Neural-network predictions for materials that may not exist (not simulated directly):

triclinic C8H15AlN4O8P2 [P-1] by ML-DFT-r2SCAN => static relative permittivity 4.21
1L PtSe2 in contact with NbSe2 by ML-r2SCAN+rVV10 => unrelaxed work of adhesion 0.31 J m⁻²
rhombohedral Ca4MnTa3N8 [R-3m] by ML-DFT-HSE06 => predicted band-gap energy 0.00 eV
tetragonal ZnSbP [P4_1], substitutional O impurity at the Sb site by ML-r2SCAN+rVV10 with HSE06 band edges (remark: further charges may be stable) => transition level ε(0/+1) measured from the VBM 0.47 eV